Q: What does ML-r²SCAN give for IrPt7 (Fm-3m)?
A: The plasma frequency is 6.99 eV.

Q: What does ML-r2SCAN with HSE06 band edges give for Sn vacancy in Cd2ZnSnTeS3 (P1) (in the growth that favours it most) (remark: further charges may be stable)?
A: The formation energy with Fermi level in mid gap is 1.01 eV.

Task: estimate the ML-r2SCAN+rVV10 result for C15H14CuINb6S2 (P-1).
Answer: formation energy -0.25 eV/atom

Task: estimate the ML-r²SCAN result for the Ru_Ba–Ba_Ru double antisite in Ba5Ru2 (C2/c) (charge: 0).
Answer: energy to exchange two nearby atoms 3.37 eV

Q: What does ML-r²SCAN give for Mo3Ge deposited on SiGe (110)?
A: The interface energy is 1.26 J/m².

Task: estimate the ML-HSE06 result for amorphous GeSiSe (atomic ratio Ge:Si:Se = 26:9:65) (remark: a learned potential made the glass).
Answer: predicted gap without tail states 2.28 eV

Task: estimate the ML model of a dielectric-dependent hybrid + SOC result for a β-Al1.5In0.25Ga0.25O3/β-Al1.25In0.25Ga0.5O3 heterostructure, pseudomorphic on β-Ga2O3(−201) (remark: this method failed a lab check).
Answer: electron barrier from the first layer into the second -0.23 eV

Task: estimate the ML-r²SCAN result for the largely disordered Ta3Ca/Al2O3 interface (remark: a learned potential made the glass).
Answer: unrelaxed work of separation 3.99 J/m²

Q: What does ML-r²SCAN give for AgWFeRh9 (R3m)?
A: The predicted band gap is 0.00 eV.

Task: estimate the ML-r²SCAN result for Cr4In (Fmmm).
Answer: predicted band gap 0.00 eV

Q: What does ML-r²SCAN give for AcLaGe2O5 (P42/m) (at 300 kelvin)?
A: The isotopically pure lattice thermal conductivity is 3.6 W/(m K).

Task: estimate the ML-r²SCAN result for amorphous Si–Y–Ti–O (21.6 at.% Si, 12 at.% Y, 1.8 at.% Ti and 64.7 at.% O) (remark: a learned potential made the glass).
Answer: formation energy -3.23 eV/atom

Q: What does ML-r²SCAN give for a (100)-oriented surface of Zn5O4F2 (Cm) (from the bulk band edges)?
A: The ionization energy is 6.73 eV.

Q: What does ML-r²SCAN give for the La3Co/ZrO2 interface (remark: a learned potential made the glass; this method failed a lab check)?
A: The effective work function is 3.57 eV.

Task: estimate the ML-r²SCAN result for Th2Pd2Sb (P4/mbm).
Answer: plasma frequency 3.36 eV

Q: What does ML-r2SCAN+rVV10 with HSE06 band edges give for Mg on Y's site in BaYCuSe3 (Cmcm) (remark: further charges may be stable)?
A: The transition level above valence band (0/-1) is 0.08 eV.